Rough figures, taken from calculations and perturbed at random.

The approximate HSE06 + SOC change in n-type Schottky barrier height for Se substituting for Si in atomic plane 2 of the interface between amorphous Ti0.33(Si,Ge)0.67 and Si0.5Ge0.5 (site 1, coordinated by 1 Ge and 3 Si, sample 4) is about -0.2 eV.
With the approximate HSE06 + SOC functional, the change in n-type Schottky barrier height for Ga substituting for Si in atomic layer 1 of the interface between amorphous Ti0.33Si0.67 and Si (site 3, coordinated by 2 Ti and 4 Si, sample 2) works out to 0.0 eV.
The approximate r²SCAN (VASP, relaxed, k points: 3) prediction for the change in n-type Schottky barrier height of the phosphorus atom replacing silicon at film site 8, with 4 titanium and 5 silicon neighbours, in wide sample 4 of an amorphous Ti0.50Si0.50 contact to silicon is about -0.1 eV.
The value we adopt for the approximate HSE06 + SOC change in n-type Schottky barrier height of In substituting for Si in atomic layer 2 of the interface between amorphous Hf0.50Si0.50 and Si (site 2, coordinated by 1 Hf and 4 Si, sample 3) is about 0.4 eV.
